Approximate values from a learned model for materials that may not exist (not simulated directly):

- monoclinic BiCrGeO5 in No. 15: ML-r²SCAN+U electron effective mass 1.19 electron masses
- Cu2NiGeS4 in Fmm2, (010) surface: ML-r²SCAN surface energy 0.45 J/m²
- tetragonal Hf4Mg6Zn17Ga5 (310) surface in No. 83: ML-r²SCAN work function 4.11 eV
- Rh in Fm-3m, dilute Sc solute: ML-r²SCAN heat of solution from its element -2.36 eV
- monoclinic Cu2ZrSe3 in No. 12, native Se interstitial, growth conditions giving the lowest defect formation energy: ML-r²SCAN+rVV10 with HSE06 band edges (remark: further charges may be stable) formation energy with Fermi level in mid gap 2.01 eV
- TiTe2/h-BN monolayer contact: ML-r²SCAN+rVV10 with HSE06 band edges (remark: this method failed a lab check) electron barrier 3.83 eV
- monoclinic La2Ir2Mn (20-1) surface in No. 15: ML-r²SCAN work function 2.86 eV
- cubic ordered In0.75Ga0.25As in No. 215, interstitial H: an ML model of the study of a defect (r²SCAN+rVV10, against HSE06's band edges) (remark: further charges may be stable) defect's formation energy in mid-gap, under the growth that favours it 1.52 eV
- orthorhombic LuV2Ni7Hg in No. 38: ML-r²SCAN, quasi-harmonic to first order mean linear thermal expansion at 300 K by r2SCAN 11.4 10⁻⁶/K
- TaMnZn2 in P63/mmc: ML-r²SCAN+rVV10 predicted band gap 0.00 eV
- Ccce AuSn4(010) on P42/mnm GeO2(100): ML-r²SCAN+rVV10 (remark: this method failed a lab check) work of separation 0.50 J/m²
- NbIr(100) [P4/mmm]/ZnGeN2(010) [Pna21]: ML-r²SCAN+rVV10 (remark: this method failed a lab check) work of separation 3.39 J/m²
- cubic ordered CdTe0.75Se0.25 in No. 215, neutral vacant Te site, tellurium chemical potential at its upper limit: ML-r²SCAN+rVV10 formation energy 2.76 eV
- triclinic ordered Ti0.25Zr0.75O2 (-111) surface in No. 1: ML-r²SCAN+rVV10 surface energy 1.49 J/m²
- InSb(110) [F-43m]/ScAlN2(010) [Pmc21] [wurtzite (10-10)]: ML-r²SCAN+rVV10 with HSE06 band edges valence offset (film less substrate) 1.78 eV
- orthorhombic RbTl4Cl5 (100) surface in No. 71, from the bulk band edges: ML-r²SCAN+rVV10 ionization energy 5.56 eV
- monoclinic CaCuGe2O6 in No. 15: ML-r²SCAN (remark: without LO-TO splitting) highest zone-center phonon 845 cm⁻¹
- Y2ZrSb2Se in P63/mmc, (10-16) surface: ML-r²SCAN work function 3.48 eV
- LaGaO3–CaHfO3 heterointerface, (001) orientation, at the in-plane lattice constant of LaScO3: an ML model of a dielectric-dependent hybrid+SOC (remark: this method failed a lab check) electron barrier from the first layer into the second 0.89 eV
- monoclinic ZnP2 in No. 14, substitutional B impurity at the P site: an ML model of the study of a defect (r²SCAN, against HSE06's band edges) (remark: further charges may be stable) defect's formation energy in mid-gap, under the growth that favours it 2.20 eV
- orthorhombic CaMg2F6 (311) surface in No. 60: ML-r²SCAN ionization energy 8.51 eV
- Au(110) [Fm-3m]/GaN(11-20) [P63mc] Schottky contact, lattice match 3: ML-r²SCAN+rVV10 with HSE06 band edges (remark: this method failed a lab check) electron barrier 1.30 eV
- amorphous Ge-Te-Se (40 at.% Te and 16 at.% Se, balance Ge): ML-r²SCAN+rVV10 (remark: a learned potential made the glass) Young's modulus 26.0 GPa
- orthorhombic Cs3La3MgCd2Se9 in No. 63: ML-r²SCAN+rVV10 predicted band gap 2.41 eV